Learned estimates of DFT results for known or invented materials (not first-principles results):

Y₂Si₄N₇ (space group Cm), temperature: 300 K
functional: ML-DFT-r2SCAN
tunnelling contribution as a percentage of thermal conductivity: 6.3

Cu₂Mg₃O₁₂ (space group R-3)
functional: ML-DFT-r2SCAN
separation of the two highest valence bands in the VBM spin channel: 0.014 eV

Sc2PdCu3 (space group Fmmm)
functional: ML-DFT-r2SCAN
spectral extent of optical hyperbolicity: 0.000 eV

Zr3NiSi3Ge2 (space group P-62m)
functional: ML-DFT-r2SCAN
absorptive part of the interband relative permittivity at 1 eV: 36.8

Ga₁₆Co₃Gd₄ (space group P4/mmm), neutral Ga monovacancy (V_{Ga}), gallium chemical potential at its upper limit
functional: ML-DFT-r2SCAN
formation energy before relaxation: 1.61 eV

Zn₆CF₁₆ (space group I-43m)
functional: ML-DFT-r2SCAN
average volume per atom: 13.6 Å3/atom

Sc3Pd6Bi2Ge (space group P-3m1)
functional: ML-DFT-r2SCAN
N(EF) including spin-orbit coupling: 0.447 per eV per atom

Pt9Al2Sn (space group P4/mmm)
functional: ML-DFT-r2SCAN
average imaginary part of the interband relative permittivity (800–2500 nm): 24.7

Na₂PbTe₂O₈ (space group R-3m), (0001) surface plane, from the bulk band edges
functional: ML-DFT-HSE06
conduction band minimum below the vacuum level: 2.22 eV

Mg2Al2Cd4Ga4O15 (space group P1)
functional: ML-DFT-r2SCAN
peak electromechanical coupling k² of the shear thickness mode: 4.5 %

Ni₄ScZn (space group F-43m)
functional: ML-DFT-r2SCAN
average volume per atom: 12.5 Å3/atom

SrAg2CoV2O8 (space group C2/c)
functional: ML-r2SCAN+U
maximum magnetic moment on an individual atom: 2.67 μB

Cr₄MnO₈ (space group C2/m), temperature: 300 K
functional: ML-r2SCAN+U
thermal diffusivity of the lattice: 7.5 mm²/s

Sr3Al2Ge3O12 (space group Ia-3d)
functional: ML-r2SCAN shifted to the HSE06 gap
absorption threshold for vertical transitions at α = 10 μm⁻¹: 6.39 eV

RbGaUO₁₀P₂ (space group P-1)
functional: ML-DFT-r2SCAN
Debye-averaged speed of sound: 2.23 km/s

Y4Rh3Mn (space group Pmm2)
functional: ML-DFT-r2SCAN
atomisation energy per atom: 5.17 eV/atom

Ag2PtO3 (space group Fddd), at 300 K
functional: ML-DFT-r2SCAN
Cv-weighted anharmonic phonon linewidth as % of frequency: 3.06

Fm-3m HoTe(100) on F-43m AlSb(110)
functional: ML-r2SCAN+rVV10
interfacial dipole shift: -1.10 eV

LiAg5P2S8 (space group Pm)
functional: ML-DFT-r2SCAN
magnetic moment per atom: 0.000 μB/atom

CoCrMn₃Li₃S₈ (space group P-4)
functional: ML-DFT-HSE06
refractive index: 2.31

Bi₂Sc₂Lu₄CeO₆ (space group I4/mmm)
functional: ML-DFT-r2SCAN
maximum plasma energy ħω_p: 3.12 eV

Sc₂SrS₄ (space group Pnma), Co incorporated on the Sc sublattice (Co_{Sc}), growth conditions giving the lowest defect formation energy
functional: ML-r2SCAN with HSE06 band edges
remark: further charges may be stable
charge-state 0 formation energy (EF at the VB maximum): 1.21 eV

MgIn4P4S (space group Pnma)
functional: ML-r2SCAN and r2SCAN+rVV10
reflectivity below the band gap: 0.233

Zn₅Y (space group P6/mmm)
functional: ML-DFT-r2SCAN
unscreened Drude ħω_p: 5.24 eV

Ag₃SbSe₂S₂ (space group C2), N incorporated on the Se sublattice (N_{Se}), growth conditions giving the lowest defect formation energy
functional: ML-r2SCAN+rVV10 with HSE06 band edges
remark: further charges may be stable
charge-state 0 formation energy (EF at the VB maximum): 3.91 eV

ussingite (Na₂AlSi₃O₉H)
functional: ML-r2SCAN+SOC
conduction-band spin-splitting coefficient α: 0.0000 eV Å

GaIn₄RhZr (space group P4/mmm)
functional: ML-DFT-r2SCAN
absorptive part of the interband relative permittivity at 3 eV: 15.9

CuNi₂Ra₂ (space group P-3m1)
functional: ML-DFT-r2SCAN
energy of the lowest non-ferromagnetic order relative to the ferromagnetic state: 0 meV per magnetic atom

Zn₂PtTi₃ (space group P-3m1)
functional: ML-DFT-r2SCAN
total density of states (TDOS) at EF: 0.62 per eV per atom

Ba₈As₅S₂ (space group I4/mmm)
functional: ML-r2SCANh
magnetic moment per atom: 0.003 μB/atom

VIn₃Sc₃S₈ (space group R-3m)
functional: ML-r2SCAN+rVV10
reflectance at 550 nm: 29.0 %

CeNI (space group R-3m)
functional: ML-DFT-HSE06
optical birefringence: 0.342